* YZn15NiPdPt (R-3m): ML-r2SCAN plasma frequency 4.4 eV
* TaRuGe (P21/m): ML-r2SCAN, from the Fermi surface mean plasma energy ħω_p 3.2 eV
* Sr8Ga4Sn16Pt3Rh9 (P4/mmm): ML-r2SCAN plasma frequency 3.3 eV
* Ca3Sc2Sn6Ir5Ru4 (Cmcm): ML-r2SCAN plasma frequency 2.3 eV